Estimates, from a fitted model

ML-estimated bulk modulus [GPa]
TaGdSr2O6 is 140
Sr2PbBr2F6 is 49
Ho2GeCu2S6 is 74